Crystal	Symmetry	Method	Remark	Result
Bi4Te3Se3	P42/mmc	ML-r2SCAN meta-GGA	without LO-TO splitting	highest phonon wavenumber at q = 0 (without LO–TO splitting) 166 cm⁻¹
BiOBr monolayer in contact with VTe2	-	ML-r2SCAN+rVV10 with HSE06 band edges	this method failed a lab check	n-type SBH -0.01 eV
amorphous Ge77In13Si10 oxide	-	ML-r2SCAN meta-GGA	a learned potential made the glass	static dielectric constant ε_0 6.75
Cd0.6875Zn0.3125Te–CdTe heterointerface on CdTe(001)	-	ML-HSE06 + spin-orbit coupling	this method failed a lab check	electron barrier from Zn0.3125Cd0.6875Te into CdTe -0.09 eV